ML-r2SCAN+rVV10 gives NdTi2TeS3 [R-3m] an imaginary part of the dielectric constant due to interband transitions at 0.75 eV of 20.4. ML-r²SCAN predicts that Mn2S [I4/mcm] has an elastic constant C12 of 45 GPa.